ML-r2SCAN gives amorphous SiO2/HfO2 with an oxide layer of 75% U and 25% B (remark: a learned potential made the glass; this method failed a lab check; the HfO2 is largely crystalline) a threshold shift of -0.277 V.
ML-r2SCAN+rVV10 predicts that monolayer PtS2 on NiAl(110) has a unrelaxed work of separation of 1.35 J/m².